Estimated by a model fitted to DFT

ThNi2(10-10) with a FeRh(110) overlayer; ML-r2SCAN+rVV10; W_sep: 3.85 J/m^2
Nb2Se9(010) with a Cr(100) overlayer; ML-r2SCAN+rVV10 (remark: this method failed a lab check: work of separation); W_sep: 2.69 J/m^2
P4/mbm Nb3B2(100) on Cmcm SrSn(111); ML-r2SCAN+rVV10; W_sep: 2.29 J/m^2
Im-3m W(110) on Pca21 CoAsS(010); ML-r2SCAN+rVV10 (remark: this method failed a lab check: work of separation); W_sep: 2.93 J/m^2
TiC(100) with a FeNi(001) overlayer; ML-r2SCAN+rVV10; W_sep: 3.58 J/m^2
rhombohedral BaTiO3(11-20) with a Rb2Se(110) overlayer; ML-r2SCAN+rVV10; W_sep: 0.77 J/m^2
ZrNi3(10-10) with a TaB2(10-11) overlayer; ML-r2SCAN+rVV10; W_sep: 4.24 J/m^2
ThN(111) with a MgPd(111) overlayer; ML-r2SCAN+rVV10; W_sep: 3.13 J/m^2
P63/mmc Hf(0001) on R-3 MgTiO3(0001); ML-r2SCAN+rVV10 (remark: this method failed a lab check: work of separation); W_sep: 2.27 J/m^2
RbHoO2(10-14) with a MgO(100) overlayer; ML-r2SCAN+rVV10; W_sep: 0.57 J/m^2
I4/mcm W2B(001) on P4mm BaTiO3(100); ML-r2SCAN+rVV10 (remark: this method failed a lab check: work of separation); W_sep: 4.06 J/m^2
BaZnF4(110) with a LiI(111) overlayer; ML-r2SCAN+rVV10; W_sep: 0.8 J/m^2
I41md NbAs(101) on P63/mmc Be(10-11); ML-r2SCAN+rVV10; W_sep: 2.79 J/m^2
Pt2B(0001) with a LaSe(100) overlayer; ML-r2SCAN+rVV10; W_sep: 2.69 J/m^2
Pm-3m ScPd3(110) on Cc Cu2SiSe3(010); ML-r2SCAN+rVV10 (remark: this method failed a lab check: work of separation); W_sep: 2.27 J/m^2
TlAlF4(001) with a Cs2ZrCl6(100) overlayer; ML-r2SCAN+rVV10; W_sep: 0.18 J/m^2
Ca4Sb2O(001) with a MgO(100) overlayer; ML-r2SCAN+rVV10; W_sep: 0.48 J/m^2
P-3m1 ZrTe2(0001) on Pc Ag2ZnSiO4(010); ML-r2SCAN+rVV10 (remark: this method failed a lab check: work of separation); W_sep: 0.5 J/m^2
Pb(110) with a monoclinic MoTe2(001) overlayer; ML-r2SCAN+rVV10; W_sep: 0.56 J/m^2
Fm-3m KF(100) on Fd-3m La2Hf2O7(110); ML-r2SCAN+rVV10; W_sep: 0.66 J/m^2
P63/mmc Tc(0001) on P63/mmc Co(0001); ML-r2SCAN+rVV10; W_sep: 4.65 J/m^2
LaAsTe(101) with a Cr(100) overlayer; ML-r2SCAN+rVV10 (remark: this method failed a lab check: work of separation); W_sep: 1.52 J/m^2
CuAlTe2(110) with a Mo3Si(110) overlayer; ML-r2SCAN+rVV10 (remark: this method failed a lab check: work of separation); W_sep: 2.4 J/m^2
CaZn2As2(0001) with a ScTe(10-10) overlayer; ML-r2SCAN+rVV10 (remark: this method failed a lab check: work of separation); W_sep: 0.31 J/m^2
KSmS2(10-14) with an Ir3Ge7(110) overlayer; ML-r2SCAN+rVV10 (remark: this method failed a lab check: work of separation); W_sep: 0.87 J/m^2
Ta2O5(110) with a Re(0001) overlayer; ML-r2SCAN+rVV10 (remark: this method failed a lab check: a work of adhesion's change between two substrates); W_sep: 1.64 J/m^2
SrSnO3(010) with a PbZrO3(001) overlayer; ML-r2SCAN+rVV10; W_sep: 2.72 J/m^2
LaCuO2(01-12) with a Ba3P4(010) overlayer; ML-r2SCAN+rVV10; W_sep: 0.74 J/m^2
HfSe2(0001) with a HoS(100) overlayer; ML-r2SCAN+rVV10 (remark: this method failed a lab check: work of separation); W_sep: 0.78 J/m^2
TiSi2(001) (Cmcm) with a body-centered cubic W(110) overlayer; ML-r2SCAN+rVV10; W_sep: 4.35 J/m^2
InI(010) with a Mo5Ge3(100) overlayer; ML-r2SCAN+rVV10 (remark: this method failed a lab check: work of separation); W_sep: 1.07 J/m^2
Ir3Si(001) with a Nb(110) overlayer; ML-r2SCAN+rVV10; W_sep: 6.01 J/m^2